# Values estimated by a neural network

a-Sb₆₃Ge₉S₂₀Te₈ by ML-r²SCAN+rVV10 (remark: a learned potential made the glass) → mean coordination 3
monoclinic MgO₇W₂ (space group P2₁, #4) by ML-r²SCAN → largest clamped film e31f 0.7 C/m²
Si2Te (space group P222) by ML-r²SCAN+rVV10 → reflectance (650 nm) 36 %
CuS2Cl (space group C2221) by ML-r²SCAN+rVV10 shifted to the HSE06 gap → birefringence at 589 nm 1.2